Learned estimates of DFT results (not simulated directly)

Calculations on ZnTe(110)/LaN(100) with ML-r2SCAN+rVV10 with HSE06 band edges yield a valence band offset Ev(ZnTe) − Ev(LaN) of -0.04 eV.
With ML-r2SCAN+rVV10 with HSE06 band edges, we obtain for Ag2BaSnS4(010)/MoSe2(0001) a valence band offset Ev(Ag2BaSnS4) − Ev(MoSe2) of -0.01 eV.
With ML-r2SCAN+rVV10 with HSE06 band edges, we obtain for P4/nmm SrHCl(001) on P6322 BaAl2O4(10-10), fit 2 a valence band offset Ev(SrHCl) − Ev(BaAl2O4) of 0.87 eV.
Calculations on rhombohedral GeTe(11-20)/B2O3(01-11) with ML-r2SCAN+rVV10 with HSE06 band edges yield a valence band offset Ev(GeTe) − Ev(B2O3) of 4.90 eV.
Calculations on Zr3GeO8(001)/MnF2(110) with ML-r2SCAN+rVV10 with HSE06 band edges yield a valence band offset Ev(Zr3GeO8) − Ev(MnF2) of -1.54 eV.
Calculations on CsS(011)/VS4(11-1) with ML-r2SCAN+rVV10 with HSE06 band edges yield a valence band offset Ev(CsS) − Ev(VS4) of 0.95 eV.
With ML-r2SCAN+rVV10 with HSE06 band edges, we obtain for Pbcm CaNb2O4(010) on I-42d CuGaSe2(101) a valence band offset Ev(CaNb2O4) − Ev(CuGaSe2) of 0.94 eV.
With ML-r2SCAN+rVV10 with HSE06 band edges, we obtain for Cs2TeBr6(111)/trigonal SiO2(10-10) a valence band offset Ev(Cs2TeBr6) − Ev(SiO2) of 2.48 eV.
Calculations on Pnma BaCO3(101) on P21 HfZrO4(001) [ferroelectric hafnia (100)] with ML-r2SCAN+rVV10 with HSE06 band edges yield a valence band offset Ev(BaCO3) − Ev(HfZrO4) of 0.34 eV.
With ML-r2SCAN+rVV10 with HSE06 band edges, we obtain for Cmcm BaZnOS(010) on R-3m Bi2Te3(0001) a valence band offset Ev(BaZnOS) − Ev(Bi2Te3) of -0.88 eV.
Calculations on HfSe3(001)/MgS(100), fit 2 with ML-r2SCAN+rVV10 with HSE06 band edges yield a valence band offset Ev(HfSe3) − Ev(MgS) of 0.12 eV.
With ML-r2SCAN+rVV10 with HSE06 band edges, we obtain for SrCl2(111)/LaOF(101), fit 2 a valence band offset Ev(SrCl2) − Ev(LaOF) of -0.69 eV.
Calculations on TiS3(10-1)/OsSi(110) with ML-r2SCAN+rVV10 with HSE06 band edges yield a valence band offset Ev(TiS3) − Ev(OsSi) of -0.39 eV.
Calculations on R-3m YOF(0001) on I41/amd ScVO4(100) with ML-r2SCAN+rVV10 with HSE06 band edges yield a valence band offset Ev(YOF) − Ev(ScVO4) of 0.59 eV.
Calculations on Pnma LaBO3(101) on Pa-3 MgTe2(100) with ML-r2SCAN+rVV10 with HSE06 band edges yield a valence band offset Ev(LaBO3) − Ev(MgTe2) of -2.49 eV.
Calculations on LaAsTe(101)/CaCrO4(100) with ML-r2SCAN+rVV10 with HSE06 band edges yield a valence band offset Ev(LaAsTe) − Ev(CaCrO4) of 3.45 eV.